ML-r²SCAN on a learned potential's paths predicts that Zn migration by the interstitial mechanism in Ca3NiZn3 (space group C2/m) (path: the easiest) has a migration barrier of 0.33 eV.

ML-r²SCAN with HSE06 band edges gives Sr5Si3 on O-terminated diamond(111) (remark: this method failed a lab check) a barrier height Φ_Bn of 3.59 eV.

ML-DFT (r2SCAN) predicts that NdAlO3 (space group Pnma) (at 300 K) has a κ_L (isotopically pure) of 9.3 W m⁻¹ K⁻¹.

ML-r²SCAN with HSE06 band edges predicts that CuAl₂/GaN(0001) (remark: this method failed a lab check) has a barrier height Φ_Bn of 0.42 eV.

ML-r²SCAN+rVV10 predicts that the dilute B_Pb defect in Pb (lead) (space group Cmce, no. 64) has a dissolution energy from the elemental solute of 2.20 eV.

ML-r²SCAN+U gives AlTiCO₅(1 1 0) surface (space group P-1, no. 2) an ionization potential (IP) of 5.79 eV.

ML-DFT (r2SCAN) gives Sc₄Al₃Si(0 0 1) surface (space group Pmm2, no. 25) a γ_surf of 1.02 J m-2.

ML-r²SCAN+rVV10 with HSE06 band edges gives Fm-3m YH2(110) on Fm-3m NiO(100) (remark: this method failed a lab check) a barrier height Φ_Bn of 2.18 eV.